# Neural-network predictions (not simulated directly)

Calculations on the interface between Ag(111) and PdSi(111) with ML-r²SCAN+rVV10 (remark: this method failed a lab check) yield a work of separation of 2.16 J/m².